Surrogate-model predictions

orthorhombic HfO2 (space group Pca21), (La_Hf + As_O) complex; estimated HSE06 (remark: shallow levels aren't counted); E_c − ε(+4/+2) 4.23 eV
cubic BN, (Re_B + O_N) complex; surrogate HSE06 (remark: shallow levels aren't counted); E_c − ε(+1/0) 2.02 eV